Machine-learning estimates for real and hypothetical materials (not simulated directly).

When CdPuCl6 (space group R-3) is calculated with ML-r²SCAN+rVV10, the ΔE to next CB (same spin) is 0.05 eV. We ran ML-DFT-r2SCAN on trigonal BaRhRuO6 (space group #149) and found that its ΔE to next CB (same spin) is 0.08 eV. When trigonal TlCrGeCl6 (space group #149) is calculated with ML-r²SCAN+U+rVV10, the ΔE to next CB (same spin) is 0.06 eV. When Ac3Ga2CrO9 (space group P-3m1) is calculated with ML-r²SCAN+U, the ΔE to next CB (same spin) is 0.19 eV. We ran ML-r²SCAN+U on tetragonal TlUBr5 (space group #139) and found that its ΔE to next CB (same spin) is 0.01 eV. When tetragonal MgV4O9 (space group #85) is calculated with ML-r²SCAN+U, the ΔE to next CB (same spin) is 0.00 eV. When Ag5Cu4MnO10 (space group P-1) is calculated with ML-r²SCAN+U, the ΔE to next CB (same spin) is 0.12 eV. We ran ML-DFT-r2SCAN on Na3Cr2VSe6 (space group C2/m) and found that its ΔE to next CB (same spin) is 0.61 eV. We ran ML-r²SCAN+U on Pb2Mo5O12 (space group P2/c) and found that its ΔE to next CB (same spin) is 0.00 eV. When orthorhombic MgNiPbO4 (space group #74) is calculated with ML-r²SCAN+U, the ΔE to next CB (same spin) is 1.55 eV. When orthorhombic BaMgVFeO6 (space group #74) is calculated with ML-DFT-r2SCAN, the ΔE to next CB (same spin) is 0.01 eV. When orthorhombic YMnCoO5 (space group #55) is calculated with ML-r²SCAN+U, the ΔE to next CB (same spin) is 0.01 eV. When trigonal TlCeMo2O8 (space group #164) is calculated with ML-r²SCAN+U, the ΔE to next CB (same spin) is 0.05 eV. When monoclinic Rb2RuF6 (space group #12) is calculated with ML-DFT-r2SCAN, the ΔE to next CB (same spin) is 0.01 eV. We ran ML-r²SCAN+U+rVV10 on MnH10P4O16 (space group P-1) and found that its ΔE to next CB (same spin) is 0.95 eV. We ran ML-r²SCAN+U on triclinic Ra3Fe2TiO8 (space group #2) and found that its ΔE to next CB (same spin) is 0.01 eV. When triclinic K3LiTlFe3S8 (space group #2) is calculated with ML-r²SCAN+rVV10, the ΔE to next CB (same spin) is 0.03 eV. We ran ML-DFT-r2SCAN on Na2CaPuO4 (space group P2/m) and found that its ΔE to next CB (same spin) is 0.09 eV. We ran ML-r²SCAN+rVV10 on RbGdBr4 (space group P2/c) and found that its ΔE to next CB (same spin) is 0.01 eV. We ran ML-DFT-r2SCAN on GdLuCu2O2Te2 (space group P212121) and found that its ΔE to next CB (same spin) is 0.01 eV. We ran ML-DFT-r2SCAN on SrCaCu(VO4)2 (space group P-1) and found that its ΔE to next CB (same spin) is 0.57 eV. We ran ML-r²SCAN+U on monoclinic CaTiMo(AgO4)3 (space group #9) and found that its ΔE to next CB (same spin) is 0.02 eV. When orthorhombic vanadium(III) sulfide (V2S3) (space group #61) is calculated with ML-r²SCAN+U, the ΔE to next CB (same spin) is 0.01 eV. When tetragonal Sr2CrNpO6 (space group #87) is calculated with ML-r²SCAN+U, the ΔE to next CB (same spin) is 0.03 eV.